Predictions of a model fitted to DFT for materials that may not exist (not calculations):

When the CrCa2O7 (001) surface (P2_1) is calculated with an ML model of the study of adsorption in HSE06+D4 (starting from r²SCAN+rVV10's structures), the CO adsorption energy (HSE06+D4) is -0.54 eV.

When the ZnSn (11-22) surface (P6_3/mmc) is calculated with ML-RPBE, the *OH adsorption energy ΔE from RPBE is -0.01 eV.

We ran ML-r2SCAN on the Li3Zr4Ti6Si9Sb6 (110) surface (P-4m2) and found that its r²SCAN ΔE_ads(S) is -2.62 eV.

When the Cr2IrC (001) surface (Pnma) is calculated with ML-r2SCAN, the r²SCAN ΔE_ads(H) is -0.83 eV.